Y₄Te₄P₄Se₃S₉ (No. 43); ML-HSE06 hybrid DFT; electronic permittivity 6.11
ordered In₀.₂₅Ga₀.₇₅N (No. 176), In vacancy diffusion, ion charge: 3, path: the easiest; ML-HSE06 on a learned potential's paths; migration barrier 1.66 eV
K₂AuP (No. 63), substitutional Ho impurity at the Au site (HoAu); ML-HSE06 hybrid DFT (remark: further charges may be stable; 4f levels left out); transition level above valence band (+1/0) 0.85 eV
Li₆ZnCd₇SnHgSb₈ (No. 2); ML-r2SCAN meta-GGA; shear modulus 20.4 GPa
Mn₃SiSe₈ (No. 12); ML-r2SCAN+U; bulk modulus 31.6 GPa
MgPd8B (C2/m); ML-DFT (PBEsol); shear modulus 50 GPa
SiC (No. 223), interstitial C (Cᵢ); ML-HSE06 hybrid DFT (remark: further charges may be stable); transition level above valence band (+1/0) 1.29 eV
HgBr₂ (No. 166); ML-r2SCAN+rVV10; predicted band gap 2.05 eV
Mn9Pd10Rh8 (Cm), (11-1) surface; ML-r2SCAN meta-GGA; surface energy 1.93 J/m²
LaZn4 on Ge(110); ML-r2SCAN meta-GGA; interface energy 0.17 J/m²
K₅GeZrNbO₅H₆ (No. 75); ML-r2SCAN+U+rVV10; shear modulus 20.9 GPa
AlMn/a-SiO₂; ML-r2SCAN meta-GGA (remark: a learned potential made the glass); unrelaxed work of separation 0.64 J/m²
Ca₉As₂Se₆ (No. 162); ML-r2SCAN meta-GGA (remark: without LO-TO splitting); top optical phonon 254 cm⁻¹
Cm InGa3N4(010) [wurtzite (11-20)] on P63/mmc YCuO2(11-20); ML-r2SCAN+rVV10 with HSE06 band edges; valence offset (film less substrate) 0.12 eV
Sr₂InAlO₅ (No. 36), (010) slab; ML-r2SCAN meta-GGA; surface energy 1.14 J/m²
Eu₃Ni₄Sb₂As₅Ir₃ (No. 109), (110) slab; ML-r2SCAN meta-GGA; adsorption energy of F by r2SCAN -1.43 eV